# Estimates from a network trained on simulations for known or invented materials (not calculations)

F$_{2}$CuCrO$_{3}$P (P4/nmm, tetragonal) by ML-DFT-r2SCAN → mean sound speed 3.33 km/s
VCr$_{5}$Co$_{2}$ (P$\bar{4}$m2, tetragonal) by ML-DFT-r2SCAN → mean sound speed 4.35 km/s
FrNa$_{3}$Ga$_{4}$C$_{8}$O$_{24}$ (P$\bar{3}$1m, trigonal) by ML-DFT-r2SCAN → mean sound speed 3.41 km/s
Mg2Rh3IrSn4 (P-4m2) by ML-DFT-r2SCAN → mean sound speed 1.92 km/s
Sc$_{2}$RuCu$_{2}$ (I4/mmm, tetragonal) by ML-DFT-r2SCAN → mean sound speed 3.28 km/s
PdCuAl (C2/m, monoclinic) by ML-DFT-r2SCAN → mean sound speed 2.80 km/s
YOs4Ge2 (I4/mmm) by ML-DFT-r2SCAN → mean sound speed 2.87 km/s
LaCr$_{2}$Si$_{2}$ (I4/mmm, tetragonal) by ML-DFT-r2SCAN → mean sound speed 3.83 km/s
Zn3CdIn6Si3S7 (I-42d) by ML-DFT-r2SCAN → mean sound speed 2.78 km/s
TiCo5Al4 (P4/mmm) by ML-DFT-r2SCAN → mean sound speed 4.79 km/s
Cu$_{6}$ZnSn (P2$_{1}$/m, monoclinic) by ML-DFT-r2SCAN → mean sound speed 2.40 km/s
S$_{3}$H$_{9}$N$_{3}$O$_{3}$ (P$\bar{1}$, triclinic) by ML-r2SCAN+rVV10 → mean sound speed 2.40 km/s
Hf$_{2}$Al$_{7}$ (Pbam, orthorhombic) by ML-DFT-r2SCAN → mean sound speed 3.74 km/s
TaNbNiIr (P4mm) by ML-DFT-r2SCAN → mean sound speed 2.72 km/s
Ag$_{6}$Zn$_{6}$Ga (P6/mmm, hexagonal) by ML-DFT-r2SCAN → mean sound speed 2.11 km/s
Zr$_{2}$AuW$_{2}$ (C2/m, monoclinic) by ML-DFT-r2SCAN → mean sound speed 2.47 km/s
Ca$_{3}$Ir$_{4}$Al$_{4}$ (P2$_{1}$/m, monoclinic) by ML-DFT-r2SCAN → mean sound speed 2.54 km/s
YMnSiMo$_{2}$C (Pmmm, orthorhombic) by ML-DFT-r2SCAN → mean sound speed 4.06 km/s
HfSc$_{3}$TaAlRh$_{2}$ (Cm, monoclinic) by ML-DFT-r2SCAN → mean sound speed 2.82 km/s
Co$_{2}$Si$_{3}$Te$_{2}$Se$_{2}$ (Pmm2, orthorhombic) by ML-DFT-r2SCAN → mean sound speed 3.22 km/s
Pr6Pd2O13 (Fmm2) by ML-DFT-r2SCAN → mean sound speed 3.30 km/s
Pd$_{6}$CTe$_{5}$ (C2/m, monoclinic) by ML-r2SCAN+rVV10 → mean sound speed 1.91 km/s
Mg$_{4}$Si$_{3}$As (Pm, monoclinic) by ML-DFT-r2SCAN → mean sound speed 3.79 km/s
Y$_{6}$Bi$_{17}$HfO$_{36}$ (P1, triclinic) by ML-DFT-r2SCAN → mean sound speed 2.08 km/s